Estimates for ideal, clean interfaces

{"compound": "P4/mmm CoPt(001) on I4/mmm Gd2BiO2(001)", "method": "estimated r2SCAN+rVV10", "work of separation [J/m²]": 3.74}
{"compound": "Ag(001) on LaInO3(001) (orthorhombic perovskite structure)", "method": "estimated r2SCAN+rVV10", "remark": "this method failed a lab check: a work of adhesion's change between two substrates", "work of separation [J/m²]": 1}
{"compound": "Sc(0001)/Re-terminated ReB₂(0001)", "method": "estimated r2SCAN+rVV10", "remark": "this method has passed no lab check, and failed one on pairs that react", "work of separation [J/m²]": 4.47}
{"compound": "Pm-3m ZrRu(100) on I4/mcm CoSn2(110)", "method": "estimated r2SCAN+rVV10", "work of separation [J/m²]": 3.52}